an ML model of a dielectric-dependent hybrid with spin–orbit coupling predicts that the PbHf0.25Sn0.75O3/BaSnO3 heterojunction on Y0.5Bi0.5Al0.5Lu0.5O3(001) (remark: this method failed a lab check) has an electron barrier from the first layer into the second of -0.97 eV.

an ML model of a dielectric-dependent hybrid with spin–orbit coupling predicts that La0.5Bi0.5Ga0.25Sc0.75O3/BaSnO3 on NdGaO3(001) (remark: this method failed a lab check) has an electron barrier from the first layer into the second of -1.65 eV.

an ML model of a dielectric-dependent hybrid with spin–orbit coupling gives the Ba0.5Ca0.5Zr0.75Sn0.25O3/SrSnO3 heterojunction on PbSnO3(001) (remark: this method failed a lab check) an electron barrier from the first layer into the second of -1.93 eV.

an ML model of a dielectric-dependent hybrid with spin–orbit coupling gives the β-(Al0.125Ga0.875)2O3/β-Al1.25In0.25Ga0.5O3 heterojunction on β-In0.25Ga1.75O3(001) (remark: this method failed a lab check) an electron barrier from the first layer into the second of 0.48 eV.

an ML model of a dielectric-dependent hybrid with spin–orbit coupling predicts that SrSn0.5Ti0.5O3/SrHf0.75Ti0.25O3 on KTaO3(001) (remark: this method failed a lab check) has an electron barrier from the first layer into the second of -0.24 eV.

an ML model of a dielectric-dependent hybrid with spin–orbit coupling gives the SrTiO3/NaTaO3 heterojunction on Ba0.5Ca0.5HfO3(001) (remark: this method failed a lab check) an electron barrier from the first layer into the second of 0.27 eV.

an ML model of a dielectric-dependent hybrid with spin–orbit coupling predicts that La0.5Bi0.5LuO3/PbTiO3 on Sr0.5Pb0.5Zr0.5Ti0.5O3(001) (remark: this method failed a lab check) has an electron barrier from the first layer into the second of -1.41 eV.

an ML model of a dielectric-dependent hybrid with spin–orbit coupling gives the β-Al0.25In0.25Ga1.5O3/β-(In0.25Ga0.75)2O3 heterojunction on β-AlIn0.25Ga0.75O3(−201) (remark: this method failed a lab check) an electron barrier from the first layer into the second of -0.28 eV.

an ML model of a dielectric-dependent hybrid with spin–orbit coupling gives the SrTiO3/LaAl0.5Sc0.5O3 heterojunction on Ca0.5Pb0.5Sn0.5Ti0.5O3(001) (remark: this method failed a lab check) an electron barrier from the first layer into the second of 2.61 eV.

an ML model of a dielectric-dependent hybrid with spin–orbit coupling predicts that the β-(Al0.25Ga0.75)2O3/β-Al0.75In0.25GaO3 heterojunction on β-Al0.75Ga1.25O3(−201) (remark: this method failed a lab check) has an electron barrier from the first layer into the second of 0.14 eV.

an ML model of a dielectric-dependent hybrid with spin–orbit coupling gives the PbSnO3/CaGeO3 heterojunction on KTa0.5Nb0.5O3(001) (remark: this method failed a lab check) an electron barrier from the first layer into the second of -0.43 eV.

an ML model of a dielectric-dependent hybrid with spin–orbit coupling predicts that LaScO3/SrSnO3 on Ba0.5Sr0.5TiO3(001) (remark: this method failed a lab check) has an electron barrier from the first layer into the second of -2.46 eV.

an ML model of a dielectric-dependent hybrid with spin–orbit coupling gives the β-Al1.25In0.25Ga0.5O3/β-Al1.5In0.25Ga0.25O3 heterojunction on β-Ga2O3(001) (remark: this method failed a lab check) an electron barrier from the first layer into the second of 0.21 eV.

an ML model of a dielectric-dependent hybrid with spin–orbit coupling gives the Ba0.5Pb0.5HfO3/PbSnO3 heterojunction on BaSn0.5Ti0.5O3(001) (remark: this method failed a lab check) an electron barrier from the first layer into the second of -1.21 eV.

an ML model of a dielectric-dependent hybrid with spin–orbit coupling gives the PbSn0.5Ti0.5O3/Ba0.5Pb0.5SnO3 heterojunction on BaSn0.75Ti0.25O3(001) (remark: this method failed a lab check) an electron barrier from the first layer into the second of -0.91 eV.

an ML model of a dielectric-dependent hybrid with spin–orbit coupling gives the Ca0.5Pb0.5GeO3/Sr0.5Ca0.5ZrO3 heterojunction on LaScO3(001) (remark: this method failed a lab check) an electron barrier from the first layer into the second of 3.04 eV.

an ML model of a dielectric-dependent hybrid with spin–orbit coupling predicts that β-Ga2O3/β-Al1.25Ga0.75O3 on β-Al0.75In0.25GaO3(−201) (remark: this method failed a lab check) has an electron barrier from the first layer into the second of 1.02 eV.

an ML model of a dielectric-dependent hybrid with spin–orbit coupling gives the β-AlIn0.25Ga0.75O3/β-(Al0.75Ga0.25)2O3 heterojunction on β-Al1.25Ga0.75O3(001) (remark: this method failed a lab check) an electron barrier from the first layer into the second of 0.90 eV.

an ML model of a dielectric-dependent hybrid with spin–orbit coupling predicts that PbTiO3/PbHfO3 on GdScO3(001) (remark: this method failed a lab check) has an electron barrier from the first layer into the second of 0.62 eV.

an ML model of a dielectric-dependent hybrid with spin–orbit coupling predicts that the NaTaO3/CaHf0.5Ti0.5O3 heterojunction on AgNbO3(001) (remark: this method failed a lab check) has an electron barrier from the first layer into the second of 0.59 eV.

an ML model of a dielectric-dependent hybrid with spin–orbit coupling predicts that SrHf0.75Ti0.25O3/CaSnO3 on KTa0.25Nb0.75O3(001) (remark: this method failed a lab check) has an electron barrier from the first layer into the second of -0.59 eV.

an ML model of a dielectric-dependent hybrid with spin–orbit coupling predicts that the BaZrO3/Sr0.5Pb0.5Zr0.75Sn0.25O3 heterojunction on BaZr0.75Sn0.25O3(001) (remark: this method failed a lab check) has an electron barrier from the first layer into the second of 0.20 eV.

an ML model of a dielectric-dependent hybrid with spin–orbit coupling gives the Na0.5Ag0.5SbO3/Ba0.5Sr0.5GeO3 heterojunction on LaGaO3(001) (remark: this method failed a lab check) an electron barrier from the first layer into the second of -0.21 eV.

an ML model of a dielectric-dependent hybrid with spin–orbit coupling gives the β-Al0.25In0.25Ga1.5O3/β-Al1.5In0.25Ga0.25O3 heterojunction on β-Al1.25Ga0.75O3(−201) (remark: this method failed a lab check) an electron barrier from the first layer into the second of 0.94 eV.

an ML model of a dielectric-dependent hybrid with spin–orbit coupling gives the β-Ga2O3/β-(Al0.625Ga0.375)2O3 heterojunction on β-In0.25Ga1.75O3(−201) (remark: this method failed a lab check) an electron barrier from the first layer into the second of 1.00 eV.

an ML model of a dielectric-dependent hybrid with spin–orbit coupling gives the Ba0.5Sr0.5TiO3/CaSnO3 heterojunction on BiScO3(001) (remark: this method failed a lab check) an electron barrier from the first layer into the second of 0.38 eV.

an ML model of a dielectric-dependent hybrid with spin–orbit coupling predicts that the La0.5Bi0.5ScO3/K0.5Ag0.5TaO3 heterojunction on NdScO3(001) (remark: this method failed a lab check) has an electron barrier from the first layer into the second of -0.92 eV.

an ML model of a dielectric-dependent hybrid with spin–orbit coupling gives the Sr0.5Pb0.5ZrO3/SrZr0.5Hf0.5O3 heterojunction on NdScO3(001) (remark: this method failed a lab check) an electron barrier from the first layer into the second of 0.61 eV.

an ML model of a dielectric-dependent hybrid with spin–orbit coupling gives the β-AlGaO3/β-(Al0.75In0.25)2O3 heterojunction on β-Al0.5In0.5GaO3(010) (remark: this method failed a lab check) an electron barrier from the first layer into the second of -0.15 eV.

an ML model of a dielectric-dependent hybrid with spin–orbit coupling predicts that β-AlGaO3/β-Al1.5Ga0.5O3 on β-Al1.25Ga0.75O3(010) (remark: this method failed a lab check) has an electron barrier from the first layer into the second of 0.41 eV.

an ML model of a dielectric-dependent hybrid with spin–orbit coupling predicts that Sr0.5Pb0.5TiO3/KTa0.5Sb0.5O3 on SrHfO3(001) (remark: this method failed a lab check) has an electron barrier from the first layer into the second of 0.67 eV.

an ML model of a dielectric-dependent hybrid with spin–orbit coupling gives the AgTa0.75Nb0.25O3/PbHf0.5Ti0.5O3 heterojunction on K0.5Ag0.5SbO3(001) (remark: this method failed a lab check) an electron barrier from the first layer into the second of 0.63 eV.